Surrogate-model predictions

With surrogate r²SCAN+rVV10, we obtain for P63/mmc Ti3Al(0001) on Pm-3m SrTiO3(110) (remark: this method failed a lab check: work of separation) a work of separation of 2.6 J/m². With surrogate r²SCAN+rVV10, we obtain for Fm-3m Na2Se(111) on Immm Sr2PdO3(001) a work of separation of 0.69 J/m². With surrogate r²SCAN+rVV10, we obtain for MoN(101̄0) [P6₃mc] on top of Cs₂HgO₂(101) [I4/mmm] (remark: this method failed a lab check: work of separation) a work of separation of 0.42 J/m². Calculations on In(101) [I4/mmm] on top of Mo₃B₂(100) [P4/mbm] with surrogate r²SCAN+rVV10 yield a work of separation of 3.04 J/m². With surrogate r²SCAN+rVV10, we obtain for P63/mmc BaAgP(11-20) on R-3m Sb2Te3(0001) a work of separation of 0.67 J/m². Calculations on the Ga(010)/B-ended TiB₂(0001) (aluminium diboride structure) interface with surrogate r²SCAN+rVV10 (remark: this method has passed no lab check, and failed one on pairs that react) yield a work of separation of 3.02 J/m². Calculations on Fe₃C(010) [Pnma] on top of CaI₂(0001) [P3̄m1] with surrogate r²SCAN+rVV10 (remark: this method failed a lab check: work of separation) yield a work of separation of 0.08 J/m². Calculations on the Ca(111)/MgB-ended MgB₂(101̄4) (aluminium diboride structure) interface with surrogate r²SCAN+rVV10 (remark: this method has passed no lab check, and failed one on pairs that react) yield a work of separation of 1.98 J/m². With surrogate r²SCAN+rVV10, we obtain for CaZnF₄(001) [I4₁/a] on top of Cu₃TaS₄(110) [P4̄3m] a work of separation of 0.52 J/m². With surrogate r²SCAN+rVV10, we obtain for Ni₃C(011̄2) [R3̄c] on top of Si₂N₂O(010) [Cmc2₁] (remark: this method failed a lab check: work of separation) a work of separation of 2.62 J/m². Calculations on Cu(110) [Fm3̄m] on top of Sm₂O₂Te(101) [I4/mmm] with surrogate r²SCAN+rVV10 (remark: this method failed a lab check: work of separation) yield a work of separation of 1.23 J/m². Calculations on Fm-3m Ni(111) on Pm-3m Ni3Ge(111) with surrogate r²SCAN+rVV10 yield a work of separation of 4.53 J/m². Calculations on CuTe(001) [Pmmn] on top of Rb₂O(110) [Fm3̄m] with surrogate r²SCAN+rVV10 (remark: this method failed a lab check: work of separation) yield a work of separation of 0.5 J/m². Calculations on Co₂FeSi(111) [Fm3̄m] on top of ZrSe₂(0001) [P3̄m1] with surrogate r²SCAN+rVV10 (remark: this method failed a lab check: work of separation) yield a work of separation of 2 J/m². With surrogate r²SCAN+rVV10, we obtain for Co₂FeAl(110) [Fm3̄m] on top of CdO(100) [Fm3̄m] (remark: this method failed a lab check: work of separation) a work of separation of 1.75 J/m². With surrogate r²SCAN+rVV10, we obtain for Pd₅B₂(100) [C2/c] on top of Zr(101̄0) [P6₃/mmc] a work of separation of 4.6 J/m². With surrogate r²SCAN+rVV10, we obtain for NbAs₂(201̄) [C2/m] on top of Fe₂B(211) [I4/mcm] a work of separation of 2.83 J/m². Calculations on Fm-3m TaC(100) on P213 PtAl(100) with surrogate r²SCAN+rVV10 yield a work of separation of 1.83 J/m². Calculations on KF(100) [Fm3̄m] on top of KLaS₂(0001) [R3̄m] with surrogate r²SCAN+rVV10 yield a work of separation of 0.27 J/m². With surrogate r²SCAN+rVV10, we obtain for Pm-3m Pd3Sn(110) on I-42d AgGaS2(101) (remark: this method failed a lab check: work of separation) a work of separation of 1.65 J/m². Calculations on the Na(110)/CaWO₄(001) (scheelite structure) interface with surrogate r²SCAN+rVV10 (remark: this method failed a lab check: a work of adhesion's change between two substrates) yield a work of separation of 0.53 J/m². With surrogate r²SCAN+rVV10, we obtain for Pm-3m RuAl(110) on R-3m AgInO2(01-12) (remark: this method failed a lab check: work of separation) a work of separation of 2.04 J/m². Calculations on ZrIr₃(111) [Pm3̄m] on top of BaTiO₃(100) [Amm2] with surrogate r²SCAN+rVV10 (remark: this method failed a lab check: work of separation) yield a work of separation of 1.98 J/m². With surrogate r²SCAN+rVV10, we obtain for Fd-3m Bi2Ru2O7(100) on Fm-3m Ag(111) a work of separation of 1.14 J/m².